# Properties predicted by machine learning for materials that may not exist (not simulated directly)

Crystal	Space group	Case	Method	Energy to exchange two nearby atoms [eV]
Co₂Ge₃Te₉Ir	P2/m	Ir–Ge antisite pair, charge: 0	ML-r²SCAN+rVV10	1.76